# Surrogate-model predictions (not calculations)

According to ML-HSE06, on the structure from r2SCAN, monoclinic Ba$_{2}$RaIrO$_{6}$ (space group C2/m) has an optical permittivity ε$_{opt}$ of 4.8. According to ML-r2SCAN+rVV10, an osmium(0001) contact to monolayer tungsten disulfide has a rigid work of separation of 1.3 J m-2.